ML estimates for known or invented materials.

Task: estimate the ML-DFT (r2SCAN) result for amorphous Si0.51Ta0.49O1.444N0.534 (remark: a learned potential made the glass).
Answer: formation energy -2.32 eV atom⁻¹

Task: estimate the ML model of a learned potential result for amorphous (SiO2)0.675(La2O3)0.205(Y2O3)0.079(Al2O3)0.04.
Answer: mass density 4.08 g/cm^3

Q: What does an ML model of the study of adsorption in HSE06+D4 (starting from r2SCAN's structures) give for the (001) surface of TiNb2Te4 (C2/m)?
A: The HSE06-D4 adsorption energy of CO is -1.34 eV.

Q: What does ML-r2SCAN with HSE06 band edges give for a La_Sr center in Sr3WO6 (No. 148) (Δμ at the growth limit of lowest defect ΔH_f) (remark: further charges may be stable)?
A: The formation energy (E_F = E_g/2) is -0.97 eV.

Task: estimate the ML-DFT (r2SCAN) result for TiCu2Zn3 (No. 123).
Answer: shear modulus μ 56 GPa

Task: estimate the ML-DFT (r2SCAN) result for a dilute Si solute in Sn (I41/amd).
Answer: solution energy E_sol (elemental solute reference) 0.95 eV

Task: estimate the ML-hybrid DFT (HSE06) result for NdTiSbO6 (Pna21) (remark: 4f levels left out).
Answer: predicted bandgap energy 4.54 eV

Task: estimate the ML-r2SCAN with hybrid band edges result for a-La0.5B0.5O0.91N0.39/GaN (remark: a learned potential made the glass; this method failed a lab check).
Answer: conduction band offset (insulator minus the semiconductor) 1.92 eV